{"compound": "O-terminated diamond(110) contacted by Zr", "method": "ML-r2SCAN with HSE06 band edges", "remark": "this method failed a lab check", "φ_Bn [eV]": 3.44}
{"compound": "MgZr2C", "space_group": "#166", "system": "neutral carbon vacancy defect, μ_C at the C-rich limit", "method": "ML-DFT (r2SCAN)", "E_f [eV]": 2.91}